ZrZn2/3C-SiC(001) contact | ML-r2SCAN with HSE06 band edges (remark: this method failed a lab check) | n-type SBH 0.39 eV
BaMn2O24Sr7Ti6 [Amm2] | ML-r2SCAN+U | effective mass of electrons 0.60 m0
Sc3Ta4Zn2 [C2/m] | ML-r²SCAN | predicted band-gap energy 0.00 eV
As2CaMg5Se10Sn [P-1] | ML-r2SCAN+rVV10 (remark: without LO-TO splitting) | top zone-centre optical mode 281 1/cm
Ge4SiO4TeSe5 [C2221] | ML-r²SCAN | shear modulus G 10.7 GPa
S3Se3Ta2Tl2 [P1], (012) facet | ML-r2SCAN+rVV10 | surface energy per unit area 0.27 J/m²
InAlP (In content 81.25%)/InAlAs (In content 81.25%) heterojunction, coherently strained to (110)-oriented In0.9375Ga0.0625P | ML-HSE06 + SOC (remark: this method failed a lab check) | band offset CBM(In0.8125Al0.1875As) − CBM(In0.8125Al0.1875P) -0.33 eV
InAlP (In content 37.5%)/In0.1875Al0.125Ga0.6875P heterojunction, coherently strained to (001)-oriented GaAs | ML-HSE06 + SOC (remark: this method failed a lab check) | band offset VBM(In0.375Al0.625P) − VBM(In0.1875Al0.125Ga0.6875P) -0.36 eV